Estimates, from a fitted model

# ML-estimated heat of formation [eV/atom]; ML-estimated Debye temperature [K]; ML-estimated volume per atom V₀ [Å^3]; ML-estimated incompressibility [GPa]; ML-estimated melting point [kelvin]
In3HgBr9I2 | -0.85 111 35.2 12 526
Y2Al2NiO7 | -3.30 642 10.78 190 2163
YSCl | -2.52 252 26.2 31 1500
GaTlO2 (No. 166) | -1.59 249 15.57 74 1233
NaCF2 | -1.98 324 13.41 23 594
K4BaCuHgO5 | -1.53 238 19.71 41 1139
NiAuSn | -0.21 233 16.65 130 1072
Hf0.0268Ir0.6432Se2 | -0.42 254 20.0 90 1375
Fe7Ge2 | -0.09 382 12.16 140 1424
NaGdCl4 | -2.46 213 25.2 30 866
RhNi2 | -0.01 445 11.97 210 1695
Zr0.1Ca0.9Zn | -0.28 278 25.5 41 988
Sr2ZnO3 | -2.65 405 14.95 100 1802
BaBiNaSi2O7 | -2.68 355 14.70 66 1413
cesium tetrachloroaurate | -1.09 111 31.0 12 558
FeH3O3 (No. 80) | -1.25 551 8.02 64 713